Surrogate-model predictions for real and hypothetical materials (not calculations)

an AlGaP (Al content 81.25%)/In₀.₂₅Al₀.₀₆₂₅Ga₀.₆₈₇₅P heterostructure on a (001) GaAs₀.₁₂₅P₀.₈₇₅ substrate was studied in ML-HSE06 + spin-orbit coupling (remark: this method failed a lab check), where its band offset CBM(In₀.₂₅Al₀.₀₆₂₅Ga₀.₆₈₇₅P) − CBM(Al₀.₈₁₂₅Ga₀.₁₈₇₅P) equals 0.40 eV.
Within ML-r2SCAN with HSE06 band edges, TiZn₂/Ge(111) (remark: this method failed a lab check) is found to have a Schottky barrier height for electrons of 0.49 eV.
monoclinic sodium manganese silicate (No. 7) was studied in ML-r2SCAN+U and HSE06, where its high-frequency dielectric constant equals 2.54.
Within ML-r²SCAN, tetragonal Ti₂Hg₂In (No. 139) is found to have a plasma energy of 3.46 eV.
Within ML-DD-RSH-CAM, W on Ta's site in LaTa3O9 (Pnma) (remark: further charges may be stable) is found to have a donor level (+/0) above Ev of 3.41 eV.
Within ML-r2SCAN+rVV10, a tetragonal Cu₂CdSnS₄(001)/trigonal HfS₂(0001) stack (remark: this method failed a lab check) is found to have a work of separation (WoS) of 0.42 J/m^2.
Within ML-r²SCAN, rhombohedral K₂NiCr₃Se₈ (No. 166) is found to have a formation enthalpy of -0.82 eV per atom.
Al3Ga3Si8 (Pm-3m) was studied in ML-r²SCAN, where its estimated band gap equals 0.00 eV.
Within ML-r2SCAN+rVV10 with HSE06 band edges, Pnma IrGe(001) on C2/c YNbO4(010) (remark: this method failed a lab check) is found to have a Schottky barrier height for electrons of 0.77 eV.
Within ML-r²SCAN, tetragonal Cu₃MgZn₂AlSiTe₈ (No. 81) (temperature: 300) is found to have an isotropic average of the lattice thermal conductivity tensor at 300 K without isotopic disorder (phonon Boltzmann equation, r2SCAN meta-GGA) of 7.4 W m⁻¹ K⁻¹.
amorphous Zr62Y38 oxide was studied in ML-r2SCAN with HSE06's shift (remark: a learned potential made the glass; this method failed a lab check), where its estimated optical band gap (Tauc) equals 5.20 eV.
Within ML-r2SCAN+rVV10, orthorhombic KHfPb₂I₅Cl₂ (No. 42) (remark: without LO-TO splitting) is found to have a maximum zone-center phonon frequency (no LO-TO splitting) of 235 cm⁻¹.
orthorhombic ScO(IO₃) (No. 62) was studied in ML-r²SCAN, where its electronic dielectric permittivity εel (r2SCAN meta-GGA) equals 4.05.
Within ML-r2SCAN+U, Cu2Mn2Mo3O12 (P21/m) is found to have a hole mass of 8.5 m0.
The neutral O vacancy in orthorhombic Li₂O₃ (No. 43) (O-rich growth conditions) was studied in ML-r²SCAN, where its defect formation enthalpy ΔHf equals 0.09 eV.
SrCaAs2O7 (P-1) was studied in ML-r²SCAN, where its static relative permittivity equals 9.9.
Within ML-r²SCAN, orthorhombic Tc₂FeSn₃ (No. 47) is found to have an estimated band gap of 0.00 eV.
orthorhombic Er₄Ag₃PSe₁₀ (No. 41) was studied in ML-r²SCAN, where its high-frequency dielectric constant equals 8.5.
orthorhombic LiTl₂USe₄ (No. 44) (temperature: 300) was studied in ML-r2SCAN+rVV10, where its isotropic average of the lattice thermal conductivity tensor at 300 K without isotopic disorder (phonon Boltzmann equation, r2SCAN meta-GGA) equals 0.67 W m⁻¹ K⁻¹.
Within ML-HSE06, tetragonal CdZnS₂ (No. 115) is found to have an estimated band gap of 2.57 eV.
Within ML-DD-RSH-CAM, an Al antisite on the Ta site in rhombohedral Ta₂₁Al₉Ga₃N₄₇ (No. 146) (remark: further charges may be stable) is found to have a donor level (+/0) above Ev of 0.67 eV.
Within ML-HSE06, O-site N in monoclinic VFeCo₁₀Bi₆O₂₈ (No. 6) (remark: further charges may be stable) is found to have an acceptor level (0/−) above Ev of 1.10 eV.
CuPd(110) on AlN(10−10) (wurtzite structure) was studied in ML-r2SCAN+rVV10 (remark: this method failed a lab check), where its interfacial cleavage energy equals 2.43 J/m^2.
Within ML-r²SCAN, amorphous In74Sn18Mg7Si1 oxide (remark: a learned potential made the glass) is found to have a total dielectric constant (electronic + ionic) of 15.5.